Rough figures, taken from calculations and perturbed at random

At the approximate HSE06 level, the Ba_Hf-Y_Hf pair in monoclinic HfO2 (P21/c) (remark: the host may rearrange around Ba_Hf–Y_Hf(+2); the host may rearrange around Ba_Hf(+1); a lower state of Ba_Hf(+1) may be missing; the host may rearrange around Y_Hf(+1)) shows a binding energy (positive if they attract) (Ba_Hf(+1) + Y_Hf(+1) → Ba_Hf–Y_Hf(+2)) of 0.69 eV.
According to approximate HSE06, a complex of N substituting for O and Sn substituting for Ga in beta-Ga2O3 (C2/m) has a +2/+1 level relative to the VBM of 1.46 eV.
According to approximate HSE06, interstitial Hf diffusion in Si (Fd-3m) (diamond-cubic, charge +1, unpaired electrons: 3) (remark: If the spin changes on the way, to 1 unpaired electrons, the barrier in r2SCAN could be as low as 2.18 eV; If the spin changes on the way, to 1 unpaired electrons, the barrier in HSE06 could be as low as 2.21 eV) has a migration barrier (in all three dimensions) of 2.23 eV.
At the approximate HSE06 level, the S_C-H_i pair in 4H-SiC shows a binding energy when E_F lies at the conduction band's bottom of 0.95 eV.